Properties predicted by machine learning for possibly hypothetical materials (not simulated directly).

ML-r2SCAN meta-GGA predicts that Zr3Ni2Zn (space group P4/mmm) has an imaginary part of the interband dielectric function at 5 eV of 10.
ML-r2SCAN meta-GGA predicts that SrPd2Al2 (space group I4/mmm) has an imaginary part of the interband dielectric function at 3 eV of 4.0.
ML-HSE06 hybrid DFT predicts that AsOBr3 (space group P21/m) has an estimated minimum direct band gap of 3.3 eV.
ML-r²SCAN+U gives NaBaFeF6 (space group P212121) an E_ZPE of 45 meV per atom.